Compound  Symmetry  Case  Method  Remark  Result
KTaO3–NaNbO3 heterointerface, strained to Ca0.5Pb0.5SnO3 (001)  -  -  an ML model of a dielectric-dependent hybrid + SOC  this method failed a lab check  electron barrier from the first layer into the second layer -0.40 eV
amorphous 49.3La2O3-32.8HfO2-9PbO-9TeO2 (mol%)  -  -  ML-r2SCAN with HSE06's shift  a learned potential made the glass; this method failed a lab check  predicted Tauc gap 4.00 eV
Fe55Co24Zr13Ga8 glass  -  -  ML-r2SCAN meta-GGA  a learned potential made the glass  ρ 7.77 g/cm^3
KNb0.25Sb0.75O3–SrSnO3 heterointerface, strained to KTaO3 (001)  -  -  an ML model of a dielectric-dependent hybrid + SOC  this method failed a lab check  electron barrier from the first layer into the second layer 1.38 eV
amorphous As57Ge9Se34  -  -  ML-r2SCAN meta-GGA  a learned potential made the glass  DC dielectric constant 12.3
Ti3O3N2  Cm  -  ML-r2SCAN meta-GGA  -  low-frequency dielectric constant 39.2
Tc2CuIn8  I4/mmm  -  ML-r2SCAN meta-GGA  -  ΔHf 0.00 eV per atom
LiAlSi3C4  Pmn21  C self-interstitial  ML-r2SCAN with HSE06 band edges  further charges may be stable  E(+1/0) - E_VBM 1.39 eV
Hf(GeN2)2  Pbcn  -  ML-r2SCAN meta-GGA  -  electronic dielectric permittivity εel (r2SCAN meta-GGA) 6.18
Cu6RhO8  P-1  -  ML-r2SCAN+U+rVV10  -  bulk modulus B 135 GPa
amorphous Al0.65Te0.23Sc0.12O1.429N0.124  -  -  an ML model of a learned potential  -  ρ 3.70 g/cm^3
Sb2OF8  C2/m  -  ML-r2SCAN+rVV10  without LO-TO splitting  highest-frequency Γ mode without LO–TO splitting 823 cm⁻¹
(101)-oriented ordered GeTe0.2Se0.8 surface  Cm  -  ML-r2SCAN meta-GGA  -  γ_surf 0.20 J/m^2
La2Hf3O9  C2/m  -  ML-r2SCAN+rVV10  -  predicted electronic band gap 3.98 eV
Ir2BiO2  I4/mmm  (103) surface  ML-RPBE  -  OOH adsorption energy (RPBE) 3.46 eV
(010)-oriented SrWO4 surface  P2/c  from the bulk band edges  ML-HSE06 hybrid DFT  -  ionisation energy 8.15 eV